Estimates only: a machine-learned model predicted what each named method would give, and no value below is a calculation or measurement. Some random noise has been added.

For the Mn adatom and substitutional F on the Mo site side by side in single-layer MoTe2, the complex binding energy (sum of the two neutral formation energies minus that of the neutral pair) expected from estimated hybrid DFT (HSE06) is 2.4 eV.
The estimated DFT (r2SCAN) functional places the energy of segregation (dopant at the optimal interface site minus dopant in the semiconductor) for one Cl atom in an interstitial position at an interface site in the W (bcc)/Si(111) stack (remark: an idealized interface) at about -2.1 eV.
The predicted interfacial segregation energy for one Sc atom in an interstitial position located at the Ge(110)/Mo boundary (remark: an idealized interface), using estimated DFT (r2SCAN), is -2.1 eV.
Q: What is the estimated DFT (r2SCAN) relaxed interfacial work of separation for Ag(111) on Ta-terminated tungsten carbide-type TaN(0001) with C at a dose of 3.8e14 cm^-2 between them (remark: not checked against measurements)? A: about 2.6 J/m2.
The estimated r²SCAN+rVV10 relaxed separation work for an interface holding 3.0e14 atoms/cm² of O between Sc(0001) and Si2N2O(110) (remark: this method failed its lab check) is 2.4 J/m2.
Estimated pair binding energy (positive means attraction) for neutral defects for a vacancy of O next to Ag on Ga's site in InGaZnO4 (P2/m, an ordered alloy) (estimated hybrid DFT (HSE06)): 4.0 eV.
With estimated hybrid DFT (HSE06), the E_b (positive = bound) for neutral defects for a complex of arsenic-site chlorine and the chlorine interstitial in CuAu-type In0.5Ga0.5As (chemically ordered alloy) is about 2.1 eV.
For a system consisting of a layer of Os(0001) on a substrate of NiGe(111) with S at 0.75 monolayer coverage sandwiched between them (remark: this method has passed no lab check, and failed one on pairs that react), the estimated r²SCAN+rVV10 relaxed interfacial work of separation is 0.7 J/m2.
Modelling a substitutional Ga atom at an interface site in the amorphous Y2O3/Si(100) stack (remark: an idealized interface; a learned potential made the glass) with estimated DFT (r2SCAN), one finds that the bulk-to-interface transfer energy (dopant energy at the best interface site minus that in the semiconductor) is -0.1 eV.
The estimated DFT (r2SCAN) result for the segregation energy (final minus initial energy as the dopant leaves the semiconductor interior for the best interface site) of an interstitial C atom in the interfacial region of NbCr2 (relaxed from COD 1524739)/Si(100) (remark: an idealized interface) is about -1.98 eV.
The estimated hybrid DFT (HSE06) value of the Eb (energy released on pairing) for neutral pair from neutral constituents for the (Va_{N}–Cr_{B}) defect complex in zinc blende BN is about 2.78 eV.
We report the estimated DFT (r2SCAN) relaxed work of adhesion for an overlayer of Nb(110) on Ti-terminated Ti2AlN(0001) with 3.9 atoms/nm² of Cl at the buried interface (remark: not checked against measurements) as 1.83 J/m2.
Estimated relaxed separation energy per unit area for NiAl(110) deposited over 7.8e14 Mn atoms per square centimetre on WB(112) (remark: this method has passed no lab check, and failed one on pairs that react) (estimated r²SCAN+rVV10): 4.06 J/m2.
Modelling interstitial Ru next to interstitial vanadium in h-BN (P63/mmc) with estimated hybrid DFT (HSE06), one finds that the association energy (neutral defects, positive if bound) is 1.6 eV.
As for a film of Au(111) on Pd-terminated PdCoO2(0001) with 10.4 atoms/nm² of N at the interface (remark: not checked against measurements), the work of separation with estimated DFT (r2SCAN) comes out at 0.4 J/m2.
Estimated film-substrate work of separation (including relaxation, with the impurity remaining on the surface where it is more stable) for the Ag(111)/Ca-terminated CaSnO3(010) interface with 0.15 ML of N (remark: not checked against measurements) (estimated DFT (r2SCAN)): about 0.64 J/m2.
For substitutional Zn on the Si site in the interfacial region of amorphous ErLaO3/Si(100) (remark: an idealized interface; a learned potential made the glass), we find the estimated DFT (r2SCAN) minimum segregation energy (interface minus semiconductor interior, at the most favourable site) to be about 0.2 eV.
